Properties predicted by machine learning for known or invented materials (not first-principles results):

YAl3S6 in P-31c, (3-1-21) surface by ML-r2SCAN+rVV10 → valence band maximum below the vacuum level 6.53 eV
Ge2MoO7 in C2, (201) surface by ML-r2SCAN → valence band maximum below the vacuum level 8.15 eV